Machine-learning estimates (not first-principles results).

When amorphous Zr19Se47Te34 is calculated with ML-r2SCAN+rVV10 (remark: a learned potential made the glass), the Young's modulus of elasticity is 24.1 GPa. We ran ML-r2SCAN on amorphous Ni86N14 (remark: a learned potential made the glass; the modulus is about 15% above a fully relaxed glass's) and found that its Young's modulus of elasticity is 121 GPa. We ran ML-r2SCAN+rVV10 on amorphous 50Ga2O3-31In2O3-19P2O5 (mol%) (remark: a learned potential made the glass) and found that its Young's modulus of elasticity is 93 GPa. We ran ML-r2SCAN+rVV10 on amorphous 47.1GeO2-37.9WO3-14.9Nb2O5 (mol%) (remark: a learned potential made the glass) and found that its Young's modulus of elasticity is 41.3 GPa. When amorphous Si45N31Ge24 oxide is calculated with ML-r2SCAN+rVV10 (remark: a learned potential made the glass), the Young's modulus of elasticity is 58 GPa. When amorphous Fe60B32W8 is calculated with ML-r2SCAN (remark: a learned potential made the glass; the modulus is about 15% above a fully relaxed glass's), the Young's modulus of elasticity is 213 GPa. We ran ML-r2SCAN+rVV10 on amorphous Y0.8Sr0.2O0.587N0.542 (remark: a learned potential made the glass) and found that its Young's modulus of elasticity is 86 GPa. When amorphous 45.4BaO-42.3SiO2-9.3GeO2-3.1B2O3 (mol%) is calculated with ML-r2SCAN+rVV10 (remark: a learned potential made the glass), the Young's modulus of elasticity is 49.6 GPa.